Surrogate-model predictions

According to ML-predicted r²SCAN+rVV10, TmTl (111) on SrF2 (111) (remark: this method failed a lab check: work of separation) has a work of separation of 0.8 J/m².
At the ML-predicted r²SCAN+rVV10 level, Bi (0001) on TmOI (001) (remark: this method failed a lab check: work of separation) shows a work of separation of 0.3 J/m².
At the ML-predicted r²SCAN+rVV10 level, LaZn5 (0001) on CdTe (111)B (remark: this method failed a lab check: work of separation) shows a work of separation of 1.1 J/m².
According to ML-predicted r²SCAN+rVV10, Ni(111) on YSi(010) (CrB structure) (remark: this method has passed no lab check, and failed one on pairs that react) has a work of separation of 3.1 J/m².
At the ML-predicted r²SCAN+rVV10 level, NiAl (110) in contact with GaN (11−20) (remark: this method failed its lab check) shows a work of separation of 1.6 J/m².
According to ML-predicted r²SCAN+rVV10, MgPd (110) on NiSb2 (010) has a work of separation of 1.6 J/m².
At the ML-predicted r²SCAN+rVV10 level, Fm-3m HfN(100) on Fm-3m NaF(100) (remark: this method failed a lab check: work of separation) shows a work of separation of 1.5 J/m².
At the ML-predicted r²SCAN+rVV10 level, Rh (100) on RbHoS2 (10-14) (remark: this method failed a lab check: work of separation) shows a work of separation of 1.7 J/m².
At the ML-predicted r²SCAN+rVV10 level, LaRu2 (111) on Pt2Si (101) shows a work of separation of 2.8 J/m².
According to ML-predicted r²SCAN+rVV10, Ni5Ge3 (100) on LuVO4 (100) (remark: this method failed a lab check: work of separation) has a work of separation of 1.1 J/m².
At the ML-predicted r²SCAN+rVV10 level, cubic ZrO2 (111) on BaPbO3 (110) shows a work of separation of 0.9 J/m².
At the ML-predicted r²SCAN+rVV10 level, V3Si (110) on BaHBr (001) (remark: this method failed a lab check: work of separation) shows a work of separation of 0.6 J/m².